Learned estimates of DFT results for possibly hypothetical materials (not simulated directly):

a film of RbCl(100) [Fm-3m] on Al2O3(0001) [R-3c] was studied in ML-r2SCAN+rVV10 (remark: this method failed a lab check), where its interface separation energy equals 0.9 J m-2. Within ML-r2SCAN+rVV10, a film of KF(100) [Fm-3m] on SrF2(110) [Fm-3m] (remark: this method failed a lab check) is found to have an interface separation energy of 0.5 J m-2. a film of Ba2PdF6(100) [Cmce] on BaO2(001) [I4/mmm] was studied in ML-r2SCAN+rVV10 (remark: this method failed a lab check), where its interface separation energy equals 0.6 J m-2. Within ML-r2SCAN+rVV10, a film of ZrAl3(001) [I4/mmm] on CoSi2(110) [Fm-3m] (remark: this method failed a lab check) is found to have an interface separation energy of 3.3 J m-2. Within ML-r2SCAN+rVV10, a film of Al4CO4(110) [Cmc21] on Si(110) [Fd-3m] (remark: this method failed a lab check) is found to have an interface separation energy of 1.3 J m-2. a film of Hf(10-10) [P63/mmc] on NiSb(10-11) [P63/mmc] was studied in ML-r2SCAN+rVV10 (remark: this method failed a lab check), where its interface separation energy equals 3.9 J m-2. a film of Bi2OS2(001) [P4/nmm] on WS2(0001) [P63/mmc] was studied in ML-r2SCAN+rVV10 (remark: this method failed a lab check), where its interface separation energy equals 0.4 J m-2. Within ML-r2SCAN+rVV10, a film of MgTi2O5(001) [Cmcm] on RhF3(10-14) [R-3c] (remark: this method failed a lab check) is found to have an interface separation energy of 2.1 J m-2. a film of Pr2O2Te(103) [I4/mmm] on Zn3Mo2O9(001) [P21/m] was studied in ML-r2SCAN+rVV10 (remark: this method failed a lab check), where its interface separation energy equals 1.1 J m-2. Within ML-r2SCAN+rVV10, a film of TaGe2(0001) [P6222] on Bi2Te2Se(0001) [R-3m] (remark: this method failed a lab check) is found to have an interface separation energy of 0.8 J m-2. Fm-3m Ag(111) on Pnma SrRuO3(010) was studied in ML-r2SCAN+rVV10 (remark: this method failed a lab check), where its interface separation energy equals 1.6 J m-2. Within ML-r2SCAN+rVV10, a film of AgLaOS(001) [P4/nmm] on MgO(100) [Fm-3m] (remark: this method failed a lab check) is found to have an interface separation energy of 0.8 J m-2. Within ML-r2SCAN+rVV10, a film of Mg(0001) [P63/mmc] on SiC2N4(110) [Pn-3m] (remark: this method failed a lab check) is found to have an interface separation energy of 0.6 J m-2. Within ML-r2SCAN+rVV10, a film of KCl(100) [Fm-3m] on PdP2O6(210) [Pmna] (remark: this method failed a lab check) is found to have an interface separation energy of 0.6 J m-2. Within ML-r2SCAN+rVV10, a film of IrSi(101) [Pnma] on FeB(110) [Pnma] (remark: this method failed a lab check) is found to have an interface separation energy of 3.6 J m-2. Within ML-r2SCAN+rVV10, a film of CrB(010) [Cmcm] on TaN(100) [Fm-3m], fit 2 (remark: this method failed a lab check) is found to have an interface separation energy of 4.3 J m-2.